3C-SiC(001) covered by Sc5Si3 | ML-r²SCAN with HSE06 band edges (remark: this method failed a lab check) | electron barrier: 0.25 eV